Surrogate-model predictions

sinoite (disilicon dinitride oxide), pair made of a Cl interstitial and P incorporated on the Si sublattice by estimated HSE06 hybrid DFT (remark: shallow levels aren't counted) → transition level above valence band (+2/+1) 1.08 eV